Predictions of a model fitted to DFT for possibly hypothetical materials (not simulated directly)

Y0.75Si0.25Ox glass was studied in ML-r2SCAN meta-GGA (remark: a learned potential made the glass), where its predicted gap with tail states equals 4.32 eV.
orthorhombic Sr4SnO6 (Cmce) was studied in ML-r2SCAN meta-GGA, where its hole mass equals 3.7 m_e.
Within ML-r2SCAN meta-GGA, the AlPt/amorphous SiO2 interface (remark: a learned potential made the glass) is found to have a unrelaxed work of separation of 0.71 J/m².
Within ML-RPBE, the (301) surface of CoPd8 (I4/mmm) is found to have an adsorption energy of C by RPBE of 2.13 eV.
Within ML-r2SCAN meta-GGA, NiGe deposited on AlGaAs2(001) is found to have an interface energy of 1.19 J/m².
MoSi2N4 monolayer/Ni(111) was studied in ML-r2SCAN+rVV10, where its unrelaxed work of separation equals 0.52 J/m².
The point defect H_i in monoclinic Bi2(SeO3)3 (P21/c) was studied in ML-HSE06 hybrid DFT (remark: further charges may be stable), where its transition level above valence band (+1/0) equals 2.88 eV.
The neutral point defect V_Ga in orthorhombic Y4Ga2BRu4Pt2C (Pbam) (μ_Ga at the Ga-rich limit) was studied in ML-r2SCAN meta-GGA, where its formation energy equals 3.00 eV.